Machine-learning estimates, not calculations

## film of α-Co2Si (001) on orthorhombic Ca2Si (100)
ML-estimated r²SCAN+rVV10 results
remark: this method failed a lab check: work of separation
work of separation: 1.6 J m⁻²

## Re(0001) on PbO(001) (litharge structure)
ML-estimated r²SCAN+rVV10 results
remark: this method failed a lab check: a work of adhesion's change between two substrates
work of separation: 0.9 J m⁻²

## film of orthorhombic Sc2S3 (001) on trigonal CaMg2As2 (0001)
ML-estimated r²SCAN+rVV10 results
work of separation: 0.8 J m⁻²

## film of rhombohedral RbHoSe2 (10-11) on hexagonal YSF (10-10)
ML-estimated r²SCAN+rVV10 results
work of separation: 0.5 J m⁻²

## Ca(111) on TiB(101) (FeB structure)
ML-estimated r²SCAN+rVV10 results
remark: this method has passed no lab check, and failed one on pairs that react
work of separation: 2.2 J m⁻²

## Pnma IrGe(011) on Cmcm ZrSi2(010)
ML-estimated r²SCAN+rVV10 results
work of separation: 3.4 J m⁻²

## P6/mmm SrAg5(0001) on P-6m2 GaSe(0001)
ML-estimated r²SCAN+rVV10 results
remark: this method failed a lab check: work of separation
work of separation: 0.6 J m⁻²

## Fm-3m TbTe(100) on Pbcn FeAl3Si2(100)
ML-estimated r²SCAN+rVV10 results
work of separation: 1.1 J m⁻²

## film of hexagonal BeO (11-20) on trigonal CaMg2Sb2 (10-11)
ML-estimated r²SCAN+rVV10 results
work of separation: 0.4 J m⁻²

## film of cubic AgCl (100) on tetragonal LaCuOS (101)
ML-estimated r²SCAN+rVV10 results
work of separation: 0.9 J m⁻²

## Pc Ag2ZnSiS4(010) on R-3 YI3(0001)
ML-estimated r²SCAN+rVV10 results
work of separation: 0.3 J m⁻²

## film of tetragonal Ni3P (110) on cubic C (111)
ML-estimated r²SCAN+rVV10 results
remark: this method failed a lab check: work of separation
work of separation: 4.6 J m⁻²

## film of orthorhombic Ag2BaSnSe4 (010) on trigonal MgI2 (0001)
ML-estimated r²SCAN+rVV10 results
work of separation: 0.2 J m⁻²

## Pm-3m LaZn(111) on Pnma Co2Si(001)
ML-estimated r²SCAN+rVV10 results
work of separation: 3 J m⁻²

## I4/mmm Y2BiO2(101) on Cmcm ScGe(010)
ML-estimated r²SCAN+rVV10 results
work of separation: 1.5 J m⁻²

## film of antifluorite K2S (111) on cubic ThO2 (111)
ML-estimated r²SCAN+rVV10 results
work of separation: 0.3 J m⁻²

## film of CuAu-I-type MnPt (101) on cubic Ir (110)
ML-estimated r²SCAN+rVV10 results
work of separation: 4.5 J m⁻²

## film of hexagonal Ti (0001) on hexagonal Be (10-10)
ML-estimated r²SCAN+rVV10 results
work of separation: 4.3 J m⁻²

## film of pyrite-type PdSb2 (100) on rock-salt NbN (100)
ML-estimated r²SCAN+rVV10 results
work of separation: 1.5 J m⁻²

## film of cubic MgAu (110) on tetragonal Ta2B (101)
ML-estimated r²SCAN+rVV10 results
work of separation: 2.9 J m⁻²

## film of hexagonal Ti2GaC (0001) on cubic Mg2Sn (111)
ML-estimated r²SCAN+rVV10 results
remark: this method failed a lab check: work of separation
work of separation: 2.3 J m⁻²

## film of cubic ScAl3 (110) on hexagonal Zr5Ge3 (10-10)
ML-estimated r²SCAN+rVV10 results
work of separation: 3.2 J m⁻²

## film of ε-Ni3N (11-21) on β-Ta2N (10-10)
ML-estimated r²SCAN+rVV10 results
work of separation: 4.1 J m⁻²

## I4/mcm Zr2Ni(101) on Cmcm FeAl6(100)
ML-estimated r²SCAN+rVV10 results
work of separation: 3.7 J m⁻²